Estimated by a model fitted to DFT

ZrO2, interstitial Ga atoms [+1], tetragonal
functional: estimated HSE06
energy barrier for diffusion (excluding formation): 1.56 eV

3C-SiC, interstitially diffusing In in the 0 charge state
functional: ML-r2SCAN
rate-limiting migration barrier: 1.82 eV